Rough figures, taken from calculations and perturbed at random

approximate DFT-r2SCAN gives diffusion of Ta-site Mn via Ta vacancies in rock-salt TaC [Fm-3m] (remark: The lowest form has the vacancy as far from the guest as the definition allows, so they may repel, and be kept together only by the definition) a 3D migration barrier of 5 eV.